ML-r2SCAN meta-GGA predicts that monoclinic Cr₃OsO₆F₂ (space group P2, monoclinic) has a high-frequency relative permittivity of 7.60. ML-HSE06 hybrid DFT predicts that amorphous Al67Mg15Si12Ti6 oxide (remark: a learned potential made the glass) has an estimated bandgap with tail states of 4.63 eV. ML-r2SCAN meta-GGA gives monoclinic LiZnGaGeP₂S₂ (space group P2, monoclinic) a lattice contribution to the thermal conductivity at room temperature (directional average, single isotope per element, r2SCAN + BTE) of 18.1 W/m·K. ML-HSE06 hybrid DFT predicts that Sn replacing In (Sn_In) in tetragonal AgInAl₂Se₄ (space group I4̄2m, tetragonal) (remark: further charges may be stable) has a donor level (0/+) above E_v of 1.03 eV.